Surrogate-model predictions for possibly hypothetical materials (not first-principles results)

We ran ML-DFT (r2SCAN) on a film of RhO$_{2}$ on β-Ga$_{2}$O$_{3}$(001) and found that its γ$_{int}$ is 1.84 J/m².
We ran ML-r²SCAN+U on YCu$_{3}$Ni$_{4}$O$_{12}$ in Im$\bar{3}$ and found that its shear modulus is 99 GPa.
When Cs2Ba3Ra3Ta2O12 in Pnma is calculated with ML-DFT (r2SCAN), the shear modulus is 29.4 GPa.
When LaMgAlS4 in P4/nnc is calculated with ML-DFT (r2SCAN), the static ε$_{r}$ is 12.9.
When Sr3NiTa2O9 in P-3m1 is calculated with ML-r²SCAN+U, the m$_{h}$* is 1.98 m₀.
We ran ML-r²SCAN+rVV10 on amorphous Si70La24Fe6 oxynitride with 20% N (remark: a learned potential made the glass) and found that its density is 3.79 g/cm^3.
When a (01$\bar{1}$)-oriented surface of Sr$_{7}$Au(O$_{2}$)$_{8}$ in P1 is calculated with ML-DFT (PBEsol), the E$_{surf}$ is 0.44 J/m².
When Ta$_{2}$Ag$_{3}$Ge in P6$_{3}$/mmc is calculated with ML-DFT (r2SCAN), the enthalpy of formation is 0.09 eV/atom.
When SbYO$_{4}$ in P2$_{1}$/c is calculated with ML-DFT (r2SCAN) (remark: without LO-TO splitting), the ω$_{max}$(Γ) is 773 cm⁻¹.
We ran ML-DFT (r2SCAN) on a crystalline InNi electrode on a-ZrO$_{2}$ (remark: a learned potential made the glass; this method failed a lab check) and found that its effective work function is 4.07 eV.
When amorphous Ni74Si26 is calculated with ML-DFT (r2SCAN) (remark: a learned potential made the glass), the density is 7.80 g/cm^3.
When a (100)-oriented surface of Fr$_{8}$Ca$_{3}$CdBr$_{16}$ in Ima2 is calculated with ML-DFT (r2SCAN), the E$_{surf}$ is 0.16 J/m².
We ran ML-HSE06+SOC on InP/In$_{0.25}$Al$_{0.25}$Ga$_{0.5}$As$_{0.3125}$P$_{0.6875}$ grown on InP$_{0.375}$Sb$_{0.625}$(001) (remark: this method failed a lab check) and found that its valence band offset (InP relative to In$_{0.25}$Al$_{0.25}$Ga$_{0.5}$As$_{0.3125}$P$_{0.6875}$) is -0.25 eV.
We ran an ML model of a learned potential on a-Te$_{0.36}$Si$_{0.25}$Se$_{0.25}$Ge$_{0.14}$ and found that its density is 4.05 g/cm^3.
When Lu$_{5}$Tm$_{3}$O$_{12}$ in I2$_{1}$2$_{1}$2$_{1}$ is calculated with ML-hybrid DFT (HSE06), the ε$_{inf}$ is 3.59.
When FePaAsO$_{5}$ in P1 is calculated with ML-hybrid DFT (HSE06), the ε$_{inf}$ is 4.05.
We ran ML-DFT (r2SCAN) on RbBiBe$_{2}$F$_{8}$ in R32 and found that its estimated band gap is 6.07 eV.
We ran ML-DFT (r2SCAN) on a-La$_{0.51}$Ta$_{0.43}$Zr$_{0.06}$O$_{1.96}$ (remark: a learned potential made the glass) and found that its DC dielectric constant is 21.6.
When V4As3 in I-43d is calculated with ML-DFT (PBEsol), the estimated band gap is 0.00 eV.
We ran ML-hybrid DFT (HSE06) on pyrochlore Cd$_{2}$Ta$_{2}$O$_{7}$ (remark: without LO-TO splitting) and found that its ω$_{max}$(Γ) is 947 cm⁻¹.
We ran ML-hybrid DFT (HSE06) on Sr$_{10}$K$_{5}$O$_{17}$ in P$\bar{1}$ and found that its estimated band gap is 1.59 eV.
When Pm-3m YPt3(100) on C2/m TiO(20-1) is calculated with ML-r²SCAN+rVV10 (remark: this method failed a lab check), the work of separation per unit area is 4.01 J/m².
We ran ML-r²SCAN and r²SCAN+rVV10 on Ba$_{2}$Ca$_{4}$Cd$_{3}$Sb$_{3}$P$_{3}$ in P2$_{1}$/m and found that its ε$_{inf}$ is 10.0.
When a-In$_{0.66}$Si$_{0.3}$Sn$_{0.04}$O$_{1.67}$ is calculated with ML-r²SCAN+rVV10 (remark: a learned potential made the glass), the formation energy per atom is -2.16 eV/atom.
We ran ML-r²SCANh on CaBeO$_{2}$ in P3$_{1}$21 and found that its static ε$_{r}$ is 10.3.
We ran ML-r²SCAN+rVV10 on Li$_{2}$Te$_{3}$Rh$_{2}$I$_{7}$Cl in C2/c and found that its conduction-band effective mass is 0.72 m₀.
When a (10$\bar{1}$4)-oriented surface of ZrAu$_{3}$Rh$_{2}$ in P$\bar{3}$m1 is calculated with ML-RPBE, the CO adsorption energy (RPBE) is -1.65 eV.
We ran ML-r²SCAN+rVV10 on K$_{2}$Au$_{2}$P$_{2}$Se$_{6}$ in C2/m and found that its enthalpy of formation is -0.53 eV/atom.
When W$_{2}$B in I4/mcm is calculated with ML-r²SCAN, from the Fermi surface, the average plasma frequency ω$_{p}$ is 6.09 eV.
When a-Se$_{0.63}$As$_{0.3}$Ge$_{0.07}$ is calculated with ML-r²SCAN with HSE06's shift (remark: a learned potential made the glass; this method failed a lab check), the estimated optical gap E$_{opt}$ from Tauc extrapolation is 1.66 eV.
When a-Si$_{0.74}$La$_{0.16}$Hf$_{0.1}$O$_{1.92}$ is calculated with ML-r²SCAN+rVV10 (remark: a learned potential made the glass), the density is 3.60 g/cm^3.
When the Pnma BaCu$_{2}$S$_{2}$(100)/F$\bar{4}$3m BAs(110) interface is calculated with ML-r²SCAN+rVV10 (remark: this method failed a lab check), the work of separation per unit area is 1.19 J/m².